## GeSi4H2Cl (space group C2/m, #12)
ML-hybrid DFT (HSE06) results
predicted spin-orbit-corrected direct band-gap energy: 2.07 eV

## LaCs2Al2 (space group P4/nmm)
ML-DFT (r2SCAN) results
absorptive part ε_2 of the complex permittivity for 633 nm light: 12.4

## Bi2Cr5O18 (space group C2, #5)
ML-DFT (r2SCAN) results
vibrational contribution to the free energy at 600 K: -59 meV per atom

## LiAl2GeSb (space group R3m, #160)
ML-r²SCAN+rVV10 results
cohesive energy per atom: 3.47 eV per atom

## Ca3Cd3Si2 (space group P-3, #147)
ML-DFT (r2SCAN) results
ε_1 at 633 nm: 4.1

## Fm-3m BaF2(110) on Fd-3m Si(111), fit 4
ML-r²SCAN+rVV10 results
interface dipole Δ: -2.41 eV

## Li6MgPb2 (space group P-3m1, #164)
ML-DFT (r2SCAN) results
volume: 19.6 Å^3/atom

## CsSbS2 (space group P4_2/n, #86), at 300 K
ML-r²SCAN+rVV10 results
median mean free path of heat-carrying phonons: 9.4 nm

## ZnSn3F8 (space group C222, #21)
ML-r²SCAN+U results
widest phononic band gap: 20 cm-1

## YZrPt2Bi2 (space group P6_3/mmc, #194)
ML-DFT (r2SCAN) results
spectral position of the reflectivity minimum: 538 nm

## BaMnS2 (space group R-3m, #166)
ML-DFT (r2SCAN) results
longitudinal sound velocity v_L: 4.64 km s⁻¹

## PtAl(100) grown on Fe3Al2Si4(010)
ML-r²SCAN+rVV10 results
ΔΦ (PtAl relative to Fe3Al2Si4): 0.46 eV

## Ca30FeVO32 (space group P4/mmm, #123), Te(O) defect
ML-r²SCAN with HSE06 band edges results
remark: further charges may be stable
(-/0) thermodynamic transition level below the conduction band edge: 0.01 eV

## Sb4Hg2PSe (space group Imma, #74)
ML-r²SCAN+rVV10 results
ΔH_f (incl. SOC): 0.02 eV per atom

## V3W3Si2 (space group R32, #155)
ML-DFT (r2SCAN) results
Debye-averaged speed of sound: 4.05 km s⁻¹

## GdOF (space group R-3m, #166), O(F) defect, in the growth that favours it most
ML-r²SCAN with HSE06 band edges results
remark: further charges may be stable
formation energy E_f of the defect with charge +2 for a Fermi level at the top of the valence band: -0.53 eV

## CaCu4N2 (space group P42/mnm)
ML-DFT (r2SCAN) results
mean ε2 over 800–2500 nm (interband only, no Drude term): 10.1

## iridium(111) deposited on diniobium carbide (01−12)
ML-r²SCAN+rVV10 results
remark: this method failed a lab check
work of adhesion (lesser of the work of separation and twice the metal surface energy): 4.48 J m-2

## O3Pd4Te4 (space group Immm, #71)
ML-r²SCAN+rVV10 results
absorptive part ε_2 of the complex permittivity for 633 nm light: 12.6

## Y2Ru3Si5 (space group Ibam, #72)
ML-DFT (r2SCAN) results
ρλ along the most favorable axis: 51.0 ×10⁻¹⁶ Ω m²

## P4/mmm MnIr(110) on P6/mmm YCu5(0001)
ML-r²SCAN+rVV10 results
ΔΦ (MnIr relative to YCu5): 0.42 eV

## La2MgSnC (space group R-3m)
ML-DFT (r2SCAN) results
remark: probably metallic, and in good metals electrons carry most of the heat
lower limit of lattice thermal conductivity: 0.663 W m⁻¹ K⁻¹

## Sc2Si2O7(100) slab (space group Pnma, #62)
ML-DFT (r2SCAN) results
offset of occupied surface levels above the VB edge: 0.66 eV

## Ni3(PO4)2 (space group P2_1/c, #14), at 300 K
ML-r²SCAN+U results
mode-heat-capacity-weighted average anharmonic linewidth as a percentage of frequency: 1.30